Machine-learning estimates, not calculations

## chalcopyrite CuInTe2(110) on top of antifluorite Mg2Si(110)
ML-estimated r²SCAN+rVV10 results
work per unit area to separate the interface into two free surfaces: 1.38 J m⁻²

## rhombohedral Sb(0001) on top of β-ThCl4(100)
ML-estimated r²SCAN+rVV10 results
remark: this method failed a lab check: work of separation
work per unit area to separate the interface into two free surfaces: 0.18 J m⁻²

## R-3m Pt2Te3(0001) on Pm-3m PrB6(111)
ML-estimated r²SCAN+rVV10 results
work per unit area to separate the interface into two free surfaces: 0.56 J m⁻²

## Zn(0001) on Al2O3(01−12) (corundum structure)
ML-estimated r²SCAN+rVV10 results
remark: this method failed a lab check: a work of adhesion's change between two substrates
reversible work per unit area to separate the interface into two free surfaces: 0.68 J m⁻²

## Imm2 Cu2GeTe3(010) on Fm-3m Cs2SnCl6(110)
ML-estimated r²SCAN+rVV10 results
remark: this method failed a lab check: work of separation
work per unit area to separate the interface into two free surfaces: 0.16 J m⁻²

## P6222 NbGe2(10-10) on P-1 HfZrO4(101) [baddeleyite (-101)]
ML-estimated r²SCAN+rVV10 results
remark: this method failed a lab check: work of separation
work per unit area to separate the interface into two free surfaces: 1.81 J m⁻²

## β′-TaRu(101) on top of hexagonal GaS(0001)
ML-estimated r²SCAN+rVV10 results
remark: this method failed a lab check: work of separation
work per unit area to separate the interface into two free surfaces: 0.94 J m⁻²

## rock-salt LiI(111) on top of cubic Rb2PtCl6(111)
ML-estimated r²SCAN+rVV10 results
work per unit area to separate the interface into two free surfaces: 0.43 J m⁻²

## hexagonal YGa2(10-11) on top of tetragonal TiAl(001)
ML-estimated r²SCAN+rVV10 results
work per unit area to separate the interface into two free surfaces: 3.21 J m⁻²

## tetragonal Nb3B2(100) on top of η′-Cu6Sn5(001)
ML-estimated r²SCAN+rVV10 results
work per unit area to separate the interface into two free surfaces: 3.63 J m⁻²

## cubic Fe(110) on top of AlB2-type YSi2(10-10)
ML-estimated r²SCAN+rVV10 results
work per unit area to separate the interface into two free surfaces: 3.43 J m⁻²

## orthorhombic Sr2Si(001) on top of rhombohedral NaInS2(10-14)
ML-estimated r²SCAN+rVV10 results
work per unit area to separate the interface into two free surfaces: 1.04 J m⁻²

## rocksaline MgMoN2(0001) on top of tetragonal SrO2(001)
ML-estimated r²SCAN+rVV10 results
work per unit area to separate the interface into two free surfaces: 2.66 J m⁻²

## hexagonal ZrB2(10-11) on top of fcc Al(111)
ML-estimated r²SCAN+rVV10 results
work per unit area to separate the interface into two free surfaces: 2.68 J m⁻²

## cubic ScAl3(110) on top of hexagonal BaAgSb(10-10)
ML-estimated r²SCAN+rVV10 results
remark: this method failed a lab check: work of separation
work per unit area to separate the interface into two free surfaces: 1.1 J m⁻²

## C15 YPt2(100) on top of bcc K(111)
ML-estimated r²SCAN+rVV10 results
work per unit area to separate the interface into two free surfaces: 1.22 J m⁻²

## Pmmn Ag3Sn(001) on Pnnm CuSe2(101)
ML-estimated r²SCAN+rVV10 results
work per unit area to separate the interface into two free surfaces: 0.89 J m⁻²

## P-421c Pd4S(100) on Pnnm Pd2B(101)
ML-estimated r²SCAN+rVV10 results
work per unit area to separate the interface into two free surfaces: 3.78 J m⁻²

## ε-Cu15Si4(100) on top of orthorhombic MoP2(010)
ML-estimated r²SCAN+rVV10 results
work per unit area to separate the interface into two free surfaces: 2.03 J m⁻²

## trigonal MgI2(01-11) on top of cubic BaSnO3(110)
ML-estimated r²SCAN+rVV10 results
work per unit area to separate the interface into two free surfaces: 0.86 J m⁻²

## hexagonal Sm(0001) on top of trigonal ThCu2P2(0001)
ML-estimated r²SCAN+rVV10 results
remark: this method failed a lab check: work of separation
work per unit area to separate the interface into two free surfaces: 2.46 J m⁻²

## orthorhombic IrSi(010) on top of AlB2-type YSi2(10-11)
ML-estimated r²SCAN+rVV10 results
work per unit area to separate the interface into two free surfaces: 2.76 J m⁻²

## orthorhombic Ag3Sn(001) on top of cubic ScS(100)
ML-estimated r²SCAN+rVV10 results
work per unit area to separate the interface into two free surfaces: 1 J m⁻²

## rhombohedral LiPb(11-20) on top of tetragonal Mo3B2(110)
ML-estimated r²SCAN+rVV10 results
work per unit area to separate the interface into two free surfaces: 2.43 J m⁻²